Machine-learning estimates for real and hypothetical materials (not calculations).

Q: What does ML-r2SCAN+rVV10 with HSE06 band edges give for a CsAgO(100) [I4/m]/TaON(11-1) [P21/c] heterostructure?
A: The valence offset (film less substrate) is 0.94 eV.

Q: What does ML-r2SCAN with HSE06 band edges give for HfB2 on a β-Ga2O3(100) substrate (remark: this method failed a lab check)?
A: The electron barrier is 0.21 eV.

Q: What does ML-HSE06 + SOC give for the In0.125Al0.875As0.0625P0.125Sb0.8125/AlSb heterojunction on GaSb(001) (remark: this method failed a lab check)?
A: The electron barrier from the first layer into the second is 0.10 eV.

Task: estimate the ML-r2SCAN with hybrid band edges result for the Ti0.8Sm0.2O1.9/GaN interface (remark: a learned potential made the glass; this method failed a lab check; 4f levels left out).
Answer: electron barrier 0.76 eV